Estimated by a model fitted to DFT

TaP (001)/Pt2Ge3 (201) | estimated r2SCAN+rVV10 | work of separation per unit area: 3.9 J m-2
Pnma CaZrO3(010) on I41/a BaMoO4(001) | estimated r2SCAN+rVV10 | work of separation per unit area: 1.5 J m-2